Neural-network predictions for possibly hypothetical materials (not simulated directly).

amorphous Si56Ti26Sr18 oxide
functional: an ML model of a learned potential
density: 3.06 g cm⁻³

amorphous Sb62Sr17Mg11La10 oxide
functional: an ML model of a learned potential
density: 4.63 g cm⁻³

amorphous Al38Te37La25 oxide
functional: an ML model of a learned potential
density: 4.65 g cm⁻³

melt-quenched amorphous Ge–Te–S (24 at.% Ge, 42 at.% Te and 34 at.% S)
functional: an ML model of a learned potential
density: 4.18 g cm⁻³